Estimated by a model fitted to DFT

ML-estimated r2SCAN+rVV10 run on TaC(100) [Fm-3m]/As(0001) [R-3m] finished: work of interfacial separation = 0.99 J m-2
ML-estimated r2SCAN+rVV10 run on ScSb(100) [Fm-3m]/BaCu2O2(112) [I41/amd] (remark: this method failed a lab check: work of separation) finished: work of interfacial separation = 1.5 J m-2
ML-estimated r2SCAN+rVV10 run on Al3Sc(111) on YAlO3(010) (orthorhombic perovskite structure) (remark: this method failed a lab check: a work of adhesion's change between two substrates) finished: work of separation (WoS) = 2.13 J m-2
ML-estimated r2SCAN+rVV10 run on Ti5Te4(100) [I4/m]/Th(100) [Fm-3m] finished: work of interfacial separation = 1.31 J m-2
ML-estimated r2SCAN+rVV10 run on MgB2(10-11) [P6/mmm]/HfSe3(001) [P21/m] (remark: this method failed a lab check: work of separation) finished: work of interfacial separation = 1.06 J m-2
ML-estimated r2SCAN+rVV10 run on SrSn(111) [Cmcm]/YB2(10-11) [P6/mmm] finished: work of interfacial separation = 1.37 J m-2
ML-estimated r2SCAN+rVV10 run on Fm-3m Cu(110) on P4/ncc Sr3SiO5(110) (remark: this method failed a lab check: work of separation) finished: work of interfacial separation = 1.05 J m-2
ML-estimated r2SCAN+rVV10 run on Pb(111)/CoSi(110) (FeSi type) interface (remark: this method has passed no lab check, and failed one on pairs that react) finished: work of separation (WoS) = 1.29 J m-2
ML-estimated r2SCAN+rVV10 run on Fm-3m PaAs(100) on Cmcm BaPd(010) finished: work of interfacial separation = 0.81 J m-2
ML-estimated r2SCAN+rVV10 run on CuAl(10-1) [C2/m]/Cu2ZnGeS4(110) [I-42m] (remark: this method failed a lab check: work of separation) finished: work of interfacial separation = 1.21 J m-2
ML-estimated r2SCAN+rVV10 run on Sr(001)/Y-terminated YB2(11−21) (aluminium diboride type) interface (remark: this method has passed no lab check, and failed one on pairs that react) finished: work of separation (WoS) = 1.05 J m-2
ML-estimated r2SCAN+rVV10 run on Rh(001)/GeO2(101) (rutile structure) interface (remark: this method failed a lab check: a work of adhesion's change between two substrates) finished: work of separation (WoS) = 2.17 J m-2
ML-estimated r2SCAN+rVV10 run on I4/m Ti5Se4(100) on P6/mmm NbAu2(11-20) finished: work of interfacial separation = 1.84 J m-2
ML-estimated r2SCAN+rVV10 run on MgGeP2(001) [I-42d]/BaZnF4(110) [Cmc21] finished: work of interfacial separation = 1.26 J m-2
ML-estimated r2SCAN+rVV10 run on PrPt2(100) [Fd-3m]/WSi2(110) [I4/mmm] finished: work of interfacial separation = 3.39 J m-2
ML-estimated r2SCAN+rVV10 run on ScAlO3(100) [Pnma]/La2SiO5(10-1) [P21/c] finished: work of interfacial separation = 1.61 J m-2